{"formula": "Rh2Al2Bi", "sg": "I4/mmm, #139", "case": "(112) face", "xc": "ML-BEEF-vdW, on RPBE's structures", "E_ads of OH (BEEF-vdW) [eV]": -0.9}
{"formula": "PtPd2", "sg": "I4/mmm, #139", "case": "(103) face", "xc": "ML-DFT-r2SCAN", "meta-GGA (r2SCAN) adsorption energy for *F [eV]": 0.2}
{"formula": "Ag2Sb4PSe8", "sg": "P-3m1, #164", "case": "(01-13) face", "xc": "ML-RPBE", "RPBE-calculated hydrogen adsorption energy ΔE_H* [eV]": -0.1}
{"formula": "BaAc2Se4", "sg": "Pnma, #62", "case": "(100) face", "xc": "an ML model of the study of adsorption in HSE06 (starting from r2SCAN's structures)", "HSE06 adsorption energy of F [eV]": 0.0}
{"formula": "Sc2TiSe4", "sg": "Iba2, #45", "case": "(100) face", "xc": "ML-DFT-r2SCAN", "H2O adsorption energy using the regularized-restored SCAN (r²SCAN) functional [eV]": -1.0}
{"formula": "Au37Bi2", "sg": "C2/m, #12", "case": "(001) face", "xc": "ML-DFT-r2SCAN", "COOH adsorption energy using the regularized-restored SCAN (r²SCAN) functional [eV]": -0.4}
{"formula": "Sr2YScS4", "sg": "P2/m, #10", "case": "(10-1) face", "xc": "ML-RPBE", "RPBE Ead(OH) [eV]": -1.4}
{"formula": "LiLa6U2Al3Pt3", "sg": "P-3m1, #164", "case": "(11-20) face", "xc": "an ML model of the study of adsorption in HSE06+D4 (starting from r2SCAN's structures)", "ΔE_O* (HSE06+D4) [eV]": -3.1}
{"formula": "Sc3Ga3Mo9C10", "sg": "Fmm2, #42", "case": "(102) face", "xc": "an ML model of the study of adsorption in HSE06+D4 (starting from r2SCAN's structures)", "ΔE_H* (HSE06+D4) [eV]": -1.0}
{"formula": "Pr2Ni2Ge5Pd", "sg": "R3m", "case": "(10-17) surface", "xc": "an ML model of the study of adsorption in HSE06+D4 (starting from r2SCAN's structures)", "ΔE_O* (HSE06+D4) [eV]": -0.8}
{"formula": "Ag2MgSiSe2S2", "sg": "C2", "case": "(100) surface", "xc": "an ML model of the study of adsorption in HSE06 (starting from r2SCAN's structures)", "HSE06 adsorption energy of S [eV]": 1.1}
{"formula": "FeMg", "sg": "Pm-3m", "case": "(110) surface", "xc": "ML-DFT-r2SCAN", "meta-GGA (r2SCAN) adsorption energy for *O [eV]": -1.7}
{"formula": "SrCo2Po4", "sg": "Fd-3m, #227", "case": "(311) face", "xc": "ML-RPBE", "RPBE Ead(CO) [eV]": -1.2}
{"formula": "gallium monoselenide", "sg": "Pbca, #61", "case": "(010) face", "xc": "an ML model of the study of adsorption in HSE06+D4 (starting from r2SCAN+rVV10's structures)", "ΔE_S* (HSE06+D4) [eV]": 0.4}
{"formula": "CoPbSi", "sg": "F-43m, #216", "case": "(210) face", "xc": "an ML model of the study of adsorption in HSE06 (starting from r2SCAN+rVV10's structures)", "HSE06 adsorption energy of S [eV]": -1.1}
{"formula": "Ga2Si", "sg": "Pmma, #51", "case": "(210) face", "xc": "ML-RPBE", "RPBE-calculated nitrogen adsorption energy ΔE_N* [eV]": 0.1}